| compound | space group | functional | interband ε2 (3 eV) |
|---|---|---|---|
| Sc12GaPd3Pt48 | P4/mmm | ML-r²SCAN | 18.1 |
| Pt5GaAl4 | P4/mmm | ML-r²SCAN | 9.8 |